MnGe<sub>2</sub> (space group No. 62) by ML-r²SCAN => volume-normalized absorption cross section of a small nanosphere in water (700–1350 nm) 3.78 μm²/μm³
Ag2Ni3Zn (space group Cmmm) by ML-r²SCAN => volume-normalized absorption cross section of a small nanosphere in water (700–1350 nm) 5.27 μm²/μm³
RhNi<sub>3</sub>Th<sub>2</sub>Sb<sub>4</sub> (space group No. 115) by ML-r²SCAN => volume-normalized absorption cross section of a small nanosphere in water (700–1350 nm) 5.55 μm²/μm³
Rh<sub>3</sub>Nb<sub>4</sub> (space group No. 8) by ML-r²SCAN => volume-normalized absorption cross section of a small nanosphere in water (700–1350 nm) 3.13 μm²/μm³
Ca2Ag3Ge (space group P63/mmc) by ML-r²SCAN => volume-normalized absorption cross section of a small nanosphere in water (700–1350 nm) 5.45 μm²/μm³
Ta<sub>2</sub>Cl (space group No. 59) by ML-r²SCAN => volume-normalized absorption cross section of a small nanosphere in water (700–1350 nm) 4.20 μm²/μm³
Ca5Ga6Ru3Pt8 (space group Cmmm) by ML-r²SCAN => volume-normalized absorption cross section of a small nanosphere in water (700–1350 nm) 4.74 μm²/μm³
MnBO<sub>3</sub> (space group No. 167) by ML-r²SCAN+U => volume-normalized absorption cross section of a small nanosphere in water (700–1350 nm) 16.0 μm²/μm³
Ag<sub>3</sub>K<sub>4</sub>Cl<sub>10</sub> (space group No. 139) by ML-r²SCAN+rVV10 => volume-normalized absorption cross section of a small nanosphere in water (700–1350 nm) 31.0 μm²/μm³
Pd<sub>3</sub>NiGe<sub>8</sub> (space group No. 148) by ML-r²SCAN => volume-normalized absorption cross section of a small nanosphere in water (700–1350 nm) 3.68 μm²/μm³
Mg2Pd9Be7 (space group Cmmm) by ML-r²SCAN => volume-normalized absorption cross section of a small nanosphere in water (700–1350 nm) 4.99 μm²/μm³
PtCa<sub>2</sub>Ge<sub>2</sub>Si (space group No. 160) by ML-r²SCAN => volume-normalized absorption cross section of a small nanosphere in water (700–1350 nm) 7.82 μm²/μm³